Estimates for ideal, clean interfaces

{"formula": "Fd-3m Si(111) on I4/mcm CsN3(100)", "xc": "ML-r2SCAN+rVV10", "work of interfacial separation [J/m^2]": 0.67}